Estimates, from a fitted model

For each compound: ML-estimated elastic modulus E [GPa]; ML-estimated heat of formation [eV/atom]; ML-estimated hardness [GPa]; ML-estimated compression modulus [GPa]
NaAlSi0.7Ge0.3, 58 -0.24 2.83 43
TmHSeO5, 94 -1.95 3.95 78
Ta2Si0.92Mn0.08 (I4/mcm), 312 -0.51 15.9 230
Ti0.6Ta0.4C, 517 -0.94 31.8 280
TaC0.882Ge0.098, 427 -0.69 16.7 300
Ne0.75V0.25, 20.6 -0.75 1.43 9
Al0.092B2In0.008Li0.1Mg0.8, 249 -0.22 16.3 140
Au0.9Co0.1 (Fm-3m), 89 0.06 1.85 160
NbCrSiO6, 259 -2.82 14.4 160
Ca3Ru2, 57 -0.03 2.65 59
LaTb3O6, 161 -3.84 8.0 140
ScIr4Cd, 217 -0.36 6.3 230
FePt0.9Ni0.1, 225 -0.22 3.33 220
Ti0.34Hf0.66N, 419 -1.90 24.8 270
NdV2Ni10, 205 -0.21 6.1 170
YAl20Fe2, 144 -0.20 4.88 100
ZrN0.0388C0.9312, 406 -1.09 26.4 230
HfCoSi, 267 -0.86 12.0 180
HfTaBaGeVO5, 194 -2.66 9.0 140
Ti0.95Pb0.05, 121 -0.09 2.92 110
Ca2CoSN2, 104 -1.05 4.73 76
Ta0.33Fe0.165Mn0.055Al0.45, 258 -0.35 11.2 190
Yb6P4Ge6O27, 148 -2.79 9.1 120
GdCo, 80 -0.17 2.48 65
Bi3.08Te1.96S0.92Se0.04, 44.7 -0.22 0.88 40
Er2Yb2Lu2Ge6O21 (C2/m), 167 -2.90 9.2 140
Ti3Ge0.49C2Si0.51, 318 -0.90 3.59 170
ErRh3Cd0.79C0.21 (Pm-3m), 186 -0.56 4.91 170
Gd0.05RbSm0.95O2, 112 -2.96 3.71 80
Ti0.81Mo0.19C (Fm-3m), 486 -0.84 33.1 260
Nb5Be2Pd2Mo2, 214 -0.23 8.6 210
HfPd5 (F-43m), 195 -0.57 3.76 190